# Predictions of a model fitted to DFT for real and hypothetical materials

ML-r2SCAN+rVV10 predicts that GaH6MnN10 (P21/c) has an electron effective mass m* of 8.3 m_e.

ML-r²SCAN predicts that Cd2PbO4 (Pbam) has an electron effective mass m* of 0.165 m_e.

ML-r2SCAN+rVV10 predicts that Ca6ScIn3HCl17 (I-42m) has an electron effective mass m* of 9.5 m_e.

ML-r2SCAN+rVV10 gives Tl3CdCl5 (C2/m) an electron effective mass m* of 0.69 m_e.

ML-r2SCAN+rVV10 predicts that Sb5Mo5Cl3O15F2 (Cmmm) has an electron effective mass m* of 1.41 m_e.

ML-r²SCAN gives BaCu5SiAg3S7 (P-1) an electron effective mass m* of 0.34 m_e.

ML-r2SCAN+rVV10 gives C3H8NNaO6Se (P21/c) an electron effective mass m* of 1.84 m_e.

ML-r²SCAN predicts that Cs3PuF7 (Cm) has an electron effective mass m* of 42 m_e.

ML-r²SCAN predicts that ordered Sr0.5Ca0.5Ga2O4 (Imm2) has an electron effective mass m* of 0.37 m_e.

ML-r2SCAN+rVV10 predicts that CsKRbTl3Cl6 (C2/m) has an electron effective mass m* of 0.62 m_e.

ML-r2SCAN+rVV10 gives LaTlAuSeS2 (C2/c) an electron effective mass m* of 0.73 m_e.

ML-r2SCAN+U gives Na3InTcBO7 (P1) an electron effective mass m* of 6.6 m_e.

ML-r²SCAN gives MgHf2F10 (C2/c) an electron effective mass m* of 3.5 m_e.

ML-r2SCAN, over all directions gives Mg3BeS4 (Pmn21) an electron effective mass m* of 0.31 m_e.

ML-r2SCAN+rVV10 predicts that C19H31ClN2O (P1) has an electron effective mass m* of 7.1 m_e.

ML-r2SCAN+rVV10 predicts that Sn3Sb6Te20Mo4Ru3 (P1) has an electron effective mass m* of 0.93 m_e.

ML-r2SCAN+U gives In11VMo12O48 (Cmmm) an electron effective mass m* of 4.1 m_e.

ML-r2SCAN+U predicts that TiFePbO5 (R3) has an electron effective mass m* of 1.39 m_e.

ML-r2SCAN+rVV10 gives C9H13BiO5 (P-1) an electron effective mass m* of 4.2 m_e.

ML-r²SCAN gives CaHf(PO4)2 (P-3) an electron effective mass m* of 2.06 m_e.

ML-r2SCAN+rVV10 gives MgSc3NOF12 (R3m) an electron effective mass m* of 19.7 m_e.

ML-r2SCAN+rVV10 predicts that Sr(NH3)2Cl2 (C2/m) has an electron effective mass m* of 0.46 m_e.

ML-r²SCAN gives SrPrON (Pbcm) an electron effective mass m* of 0.49 m_e.

ML-r²SCAN gives fluorpyromorphite (Pb5(PO4)3F) an electron effective mass m* of 0.84 m_e.